Values estimated by a neural network for possibly hypothetical materials:

Compound & Space group & Case & Functional & Valence band maximum below the vacuum level [eV] \\
\hline
CaV$_4$O$_{10}$ & #2 & (100) face, from the bulk band edges & ML-r2SCAN+U & 6.67 \\
Bi$_2$Se$_6$O$_{21}$ & #2 & (001) face, from the bulk band edges & ML-HSE06 & 9.93 \\
CaZnP$_2$O$_7$ & #2 & (100) face, from the bulk band edges & ML-r2SCAN & 8.09 \\
NaGdSe$_2$ & #166 & (10-14) face, from the bulk band edges & ML-r2SCAN+rVV10 & 5.29 \\
AgCdScF$_6$ & #163 & (0001) face, from the bulk band edges & ML-r2SCAN & 6.58 \\
Mg$_2$SeS & #166 & (21-34) face, from the bulk band edges & ML-HSE06 & 5.77 \\
Na$_2$ZnSiSe$_4$ & #121 & (001) face, from the bulk band edges & ML-HSE06 & 4.63 \\
Ca$_2$NiV$_2$O$_9$ & #2 & (011) face, from the bulk band edges & ML-r2SCAN+U & 7.23 \\
Ba$_3$LiBiO$_6$ & #167 & (01-12) face, from the bulk band edges & ML-r2SCAN & 3.79 \\
Na4CoIr3S8 & Fmmm & (001) surface, from the bulk band edges & ML-HSE06 & 2.97 \\
Ba$_2$CoB$_6$S$_{12}$ & #148 & (01-15) face, from the bulk band edges & ML-r2SCAN+U & 6.05 \\
Sc3AsO6 & R-3 & (11-20) surface, from the bulk band edges & ML-r2SCAN+rVV10 & 4.78 \\
Mg$_3$PtSe$_2$(FeSe$_3$)$_2$ & #12 & (11-1) face, from the bulk band edges & ML-HSE06 & 6.03 \\
UO(PO$_4$) & #85 & (001) face, from the bulk band edges & ML-HSE06 & 7.92 \\
CdGaAsSe & #156 & (01-12) face, from the bulk band edges & ML-HSE06 & 5.57 \\
BaBiSe2F & P4/nmm & (201) surface, from the bulk band edges & ML-HSE06 & 5.03 \\